Estimates, from a fitted model

# ML-estimated band gap [eV]; ML-estimated thermal conductivity [W/m·K]
Na3Ca6In2As7 1.27 1.9
K8SbSi2 (#166) 0.87 0.64
Sn4S3O 1.16 1.2
Ba0.48Sr1.52ZnWO6 3.62 2.2
Sc2CdSe3.93S0.07 1.61 2.3
NaMgBiS3 1.64 0.9
Y4Se3S4 1.71 2.4
tungsten triselenide (WSe3) (#129) 1.01 4.2
LaTeAsS 0.93 1.1
Lu2S2Se 2.84 4.1
RbC4BO8 4.32 1.9
PtMnSe3 0.75 2.3
Cu4MnZr3O12 1.89 2.5
Co0.92Cd0.08As2 0.34 6.7
CuH2Se2O8 3.21 2.4
CaZn2AlN3 2.67 3.9
ZnCd3S2Cl4 3.27 1.0
Ag3ZnCdSc3S8 1.91 0.9
RhPBaO5 2.30 2.8
InP0.75N0.25 0.85 15
Li3AgSe0.5S1.5 2.97 1.5
Mn0.56Zn0.44GeN2 2.61 11
tin(II) bromide iodide (SnIBr) 2.87 0.65
NO4 4.18 2.3